formula	symmetry	functional	interband ε2 at 5 eV
RhPtMgSb	F-43m	ML-DFT (r2SCAN)	7.87
Cu₃MoSe₄	P-43m	ML-DFT (r2SCAN)	5.33
Ni₃Y₂	Cmce	ML-DFT (r2SCAN)	5.69
LaCoS	Pmmn	ML-DFT (r2SCAN)	6.28
SrCu4P3	P4/mmm	ML-DFT (r2SCAN)	8.37
Zr2Mn2In	Cmmm	ML-DFT (r2SCAN)	8.12
AsLaSbY	R3m	ML-r²SCAN+rVV10	8.8
Cu₅Pd₂Ru	Pbam	ML-DFT (r2SCAN)	5.43
Co₂Pd₁₈Rh₂₁Sc₁₃Zn	Im-3m	ML-DFT (r2SCAN)	8.5
C₂GeSnTi₄	P-6m2	ML-DFT (r2SCAN)	13.3
Sc4ZnCu12Ge4	Cm	ML-DFT (r2SCAN)	8.6
AuCaCuSc	F-43m	ML-DFT (r2SCAN)	6.47